## NaCoSi (P-62m), (10-10) surface
ML-r2SCAN results
workfunction: 2.62 eV